Approximate values from a learned model for materials that may not exist (not simulated directly):

Crystal; Space group; Theory; Remark; Highest zone-center phonon [cm-1]
Pb4PdNaO8; Cc; ML-r2SCAN+U; without LO-TO splitting; 593